compound & symmetry & functional & states at the Fermi level [per eV per atom] \\
\hline
V$_{6}$MnAu & Amm2, no. 38 & ML-r2SCAN & 0.8 \\
Ca$_{4}$Cu$_{3}$Ni & P4/mmm, no. 123 & ML-r2SCAN & 0.62 \\
Hf$_{2}$ZnGe$_{2}$ & P4/mbm, no. 127 & ML-r2SCAN & 0.24 \\
Co$_{3}$PtCu$_{2}$ & P$\bar{3}$m1, no. 164 & ML-r2SCAN & 0.60 \\
Rh$_{3}$PdGa$_{4}$ & Pmmm, no. 47 & ML-r2SCAN & 0.46 \\
NdNa$_{3}$As & P4/nmm, tetragonal & ML-r2SCAN & 0.37 \\
Ru$_{2}$WCo & P4/mmm, no. 123 & ML-r2SCAN & 0.69 \\
CdPbAs$_{8}$ & P$\bar{1}$, no. 2 & ML-r²SCAN+rVV10 & 0.059 \\
IrPd$_{2}$In$_{4}$ & I4/mmm, no. 139 & ML-r2SCAN & 0.43 \\
Sr$_{4}$Rh$_{9}$Ga$_{5}$ & R$\bar{3}$m, no. 166 & ML-r2SCAN & 0.51 \\
Ca$_{4}$Zr$_{4}$N$_{7}$ & R3m, no. 160 & ML-r2SCAN & 0.18 \\
La$_{6}$Hf$_{2}$Ge$_{4}$BIr$_{2}$ & I4/mmm, no. 139 & ML-r2SCAN & 0.51 \\
Nd$_{2}$Mn$_{2}$NiO$_{7}$ & Pnma, no. 62 & ML-r²SCAN+U & 0.07 \\
Fe$_{2}$Au$_{3}$Pt$_{3}$ & Pmmm, no. 47 & ML-r2SCAN & 0.44 \\
La$_{8}$AsF$_{4}$S$_{3}$ & R$\bar{3}$m, no. 166 & ML-r²SCAN+rVV10 & 0.52 \\
Ba$_{8}$Zn & I4/mmm, no. 139 & ML-r2SCAN & 1.0 \\
Y10Sc10NiGe12W3 & P4mm & ML-r2SCAN & 0.42 \\
PdPt4B & C2/c & ML-r2SCAN & 0.69 \\
LaZn2Ca3 & I4/mmm & ML-r2SCAN & 0.7 \\
ScLaCu4In2 & P-6m2 & ML-r2SCAN & 0.57 \\
Cu$_{3}$ZnGa$_{3}$ & P6$_{3}$/m, no. 176 & ML-r2SCAN & 0.24 \\
Zr$_{2}$Pd$_{3}$AgAl$_{2}$ & P3m1, no. 156 & ML-r2SCAN & 0.44 \\
Ca$_{2}$AuSi$_{2}$ & C2/m, no. 12 & ML-r2SCAN & 0.31 \\
Mn3SnB & P63/mmc & ML-r2SCAN & 0.47 \\